Estimates for ideal, clean interfaces

crystal	method	remark	ideal work of separation (W$_{sep}$) [J m⁻²]
TaRu(101)/ZrSiO$_{4}$(100) interface	ML-predicted r2SCAN+rVV10	this method failed a lab check: work of separation	1.44
NdGa$_{2}$(0001)/Nb$_{5}$Te$_{4}$(110) interface	ML-predicted r2SCAN+rVV10	-	1.6